Rough figures, taken from calculations and perturbed at random

Within approximate HSE06, the nearest-neighbour pair of a vacant In site and the Hf_In substitutional defect in bixbyite In2O3 is found to have a complex binding energy, Hf_In(+1) + v_In(-3) → Hf_In–v_In(-2) of 1.39 eV.
Diffusing As interstitials in charge state +3 in rutile GeO2 was studied in approximate HSE06, where its hopping barrier for long-range diffusion (along [0 1 0]) equals 1.93 eV.
Within approximate HSE06, a nearest-neighbor pair of a V_Ga vacancy and Mg in place of one Ga atom in zinc-blende GaAs (remark: Mg_Ga–v_Ga(0) can rearrange into a lower defect; the host may rearrange around Mg_Ga–v_Ga(0); Mg_Ga–v_Ga can rearrange into a lower defect; v_Ga can rearrange into a lower defect) is found to have a neutral complex dissociation energy of 1.21 eV.
Within approximate HSE06, a lithium interstitial beside strontium on the hafnium site in monoclinic HfO2 (remark: the host may rearrange around Sr_Hf–Li_i(+2); a lower state of Sr_Hf–Li_i(+2) may be missing; the host may rearrange around Sr_Hf–Li_i(+1)) is found to have a E(+2/+1) − E_VBM of 0.18 eV.